Predictions of a model fitted to DFT for known or invented materials (not simulated directly)

We ran ML-r²SCAN on Fe3Si/F-terminated diamond(110) and found that its interface energy is -2.07 J/m².
We ran ML-r²SCAN on PdSn/AlN(0001) and found that its interface energy is 2.18 J/m².
We ran ML-r²SCAN on PdCu3/CdSe(000-1) and found that its interface energy is 0.80 J/m².
We ran ML-r²SCAN on Pd3B on InAlAs2(001) and found that its interface energy is 0.39 J/m².
When Mo/F-terminated diamond(001) is calculated with ML-r²SCAN, the interface energy is -0.86 J/m².
We ran ML-r²SCAN on Fe3Si/c-BN(001) and found that its interface energy is 4.63 J/m².
When CoSi2/c-BN(001) is calculated with ML-r²SCAN, the interface energy is 3.69 J/m².
We ran ML-r²SCAN on Ba/Ga2AsP(110) and found that its interface energy is -1.76 J/m².